Estimates, from a fitted model

For each compound: ML-estimated Young modulus [GPa]; ML-estimated thermal conductivity [W/(m K)]; ML-estimated linear coefficient of thermal expansion [ppm/K]; ML-estimated volume modulus [GPa]
Mn2 Mo1 Si4: 320 13 10.0 190
Hf4 Mg1 N4 Ti1: 320 17 7.5 210
B1 O4 Rh1 Zn1: 190 6.2 6.8 190
Ti2.07Al2.8111Ga0.0869Ni1.032: 200 10 11.3 130
Fe4 O1: 120 14 8.7 140
Fe2B2N: 310 17 10.9 230
CdS0.21Te0.79: 41 1.9 5.2 46
Co4 Nb9: 180 14 9.0 200
Gd9Ta3Nb2O26: 190 1.4 8.3 150
LiCoCl4: 26 1.6 25.9 21
Zn0.9Si0.1: 100 45 23.6 79
Ti0.02Nb0.98FePt: 270 10 8.9 250
BaAg2O2: 57 1.1 12.5 67
Bi2 O4 Zn1 (Fd-3m): 80 1.6 11.2 65
Ni4 Pt1 Si5: 210 34 11.9 170
O17 Pr1 V5 Y2: 100 3.9 4.5 100
Au1 Co1 Zr1: 190 10 10.5 170
Ti0.95V0.05: 110 15 9.3 100
Nb2.58Ti5.42O0.02 (Im-3m): 65 13 8.8 120
C0.035Ge0.105N0.77Ti: 370 16 9.6 240
Ca2SiS4 (R-3): 55 2.7 10.8 48
SiTa0.3051C0.7119B0.015: 290 21 4.7 180
Ce2SnC: 90 3.6 11.3 66
W0.34V0.66: 160 46 7.0 220